TiGa3Si2 (space group P6322), Ga–Ti antisite pair, charge: 0 by ML-DFT (r2SCAN) => energy cost of swapping two nearby atoms 1.9 eV
Ba2MnCrO5 (space group Ima2), Cr–Mn antisite pair, charge: 0 by ML-r2SCAN+U => energy cost of swapping two nearby atoms 0.5 eV
Co5Ge (space group P-62m), Ge–Co antisite pair, charge: 0 by ML-DFT (r2SCAN) => energy cost of swapping two nearby atoms 0.5 eV
Zr3GaC2 (space group P63/mmc), Ga–Zr antisite pair, charge: 0 by ML-DFT (r2SCAN) => energy cost of swapping two nearby atoms 4.7 eV
LaYAg3 (space group Cmcm), Ag–Y antisite pair, charge: 0 by ML-DFT (r2SCAN) => energy cost of swapping two nearby atoms 1.3 eV
Sr2CaGe2 (space group P4/mbm), Ge–Ca antisite pair, charge: 0 by ML-DFT (r2SCAN) => energy cost of swapping two nearby atoms 2.5 eV
SrIrO3 (space group Cmcm), Sr–Ir antisite pair, charge: 0 by ML-DFT (r2SCAN) => energy cost of swapping two nearby atoms 5.3 eV
Al2O2Te (space group I4/mmm), Al and Te on each other's sites, charge: 0 by ML-DFT (r2SCAN) => energy cost of swapping two nearby atoms 7.4 eV